{"formula": "Sm2MgTiO6", "sg": "P-42m", "xc": "ML-r2SCAN+U", "m_e* [m_0]": 2.48}
{"formula": "SrLaFeTaO6", "sg": "Pc", "xc": "ML-r2SCAN+U", "m_e* [m_0]": 5.2}
{"formula": "RaCuO2", "sg": "R-3m", "xc": "ML-r2SCAN+rVV10", "m_e* [m_0]": 2.9}
{"formula": "CuMnO2", "sg": "Cmcm", "xc": "ML-r2SCAN+U", "m_e* [m_0]": 1.15}
{"formula": "Sc2H12I3N4Cl3", "sg": "P-1", "xc": "ML-r2SCAN+rVV10", "m_e* [m_0]": 9.4}
{"formula": "Na2PtTeO6", "sg": "P-3m1", "xc": "ML-r²SCAN", "m_e* [m_0]": 2.09}
{"formula": "Ta4V2Ge3O21", "sg": "P3m1", "xc": "ML-r²SCAN", "m_e* [m_0]": 3.0}
{"formula": "Zr6GeO2F22", "sg": "P63mc", "xc": "ML-r²SCAN", "m_e* [m_0]": 26.3}
{"formula": "CsRb2F3", "sg": "C2/c", "xc": "ML-r²SCAN", "m_e* [m_0]": 0.46}
{"formula": "Na7GdGe7Br8F16", "sg": "P21/m", "xc": "ML-r2SCAN+rVV10", "m_e* [m_0]": 2.12}
{"formula": "RbTlCoBr4", "sg": "P21/m", "xc": "ML-r2SCAN+U+rVV10", "m_e* [m_0]": 21.8}
{"formula": "C8H11N7O5", "sg": "P-1", "xc": "ML-r2SCAN+rVV10", "m_e* [m_0]": 8.0}
{"formula": "MgCuPuO6", "sg": "C2/c", "xc": "ML-r2SCAN+U", "m_e* [m_0]": 4.8}
{"formula": "Ba3Sr3Al2As6", "sg": "Pnma", "xc": "ML-r2SCAN+rVV10", "m_e* [m_0]": 0.55}
{"formula": "Al3Si4Sb3", "sg": "C2", "xc": "ML-r2SCAN+rVV10", "m_e* [m_0]": 0.40}
{"formula": "Na2PdTi2O6", "sg": "C2/m", "xc": "ML-r2SCAN+U", "m_e* [m_0]": 4.7}
{"formula": "Rh2NiOsO6", "sg": "P21/c", "xc": "ML-r2SCAN+U", "m_e* [m_0]": 3.0}
{"formula": "CSb2O4", "sg": "P42/mbc", "xc": "ML-r²SCAN", "m_e* [m_0]": 1.10}
{"formula": "Rb2PuCl6", "sg": "P-3m1", "xc": "ML-r2SCAN+rVV10", "m_e* [m_0]": 15.3}
{"formula": "Be12Sb4O21", "sg": "Cmc21", "xc": "ML-r²SCAN", "m_e* [m_0]": 1.43}
{"formula": "SrLa2Sc2O7", "sg": "P42/mnm", "xc": "ML-r²SCAN", "m_e* [m_0]": 1.28}
{"formula": "Li2AgBMo2O9", "sg": "Fmm2", "xc": "ML-r²SCAN", "m_e* [m_0]": 4.8}
{"formula": "Hg(SH)Cl", "sg": "P63mc", "xc": "ML-r2SCAN+rVV10", "m_e* [m_0]": 0.32}
{"formula": "InRe4C14O14I3", "sg": "C2/c", "xc": "ML-r2SCAN+rVV10", "m_e* [m_0]": 8.3}